Estimates for ideal, clean interfaces

| crystal | functional | remark | interfacial work of separation [J/m2] |
|---|---|---|---|
| P6/mmm AlB2(10-11)/P4_2/mnm MnO2(110) stack | surrogate r2SCAN+rVV10 | this method failed a lab check: work of separation | 2.3 |
| Pm-3m LaZn(111) on Fm-3m Co2FeSi(111) | surrogate r2SCAN+rVV10 | - | 3.37 |
| R-3m Bi(0001) on P-3m1 Nd2O3(0001) | surrogate r2SCAN+rVV10 | this method failed a lab check: work of separation | 0.32 |
| Cmcm ZrGe2(010)/P2_12_12 Pd7Se4(100) stack | surrogate r2SCAN+rVV10 | - | 2.87 |
| P-3m1 Sc2C(01-11) on R-3m TlErS2(0001) | surrogate r2SCAN+rVV10 | this method failed a lab check: work of separation | 1.01 |
| Pnma Ni2Si(001)/Pmmn Ag3Sn(100) stack | surrogate r2SCAN+rVV10 | - | 2.34 |
| Cmmm Ta5B6(010)/F-43m CdTe(100) stack | surrogate r2SCAN+rVV10 | this method failed a lab check: work of separation | 1.75 |
| R-3m PdCoO2(01-15)/P4_2/mnm RuO2(110) stack | surrogate r2SCAN+rVV10 | - | 1.84 |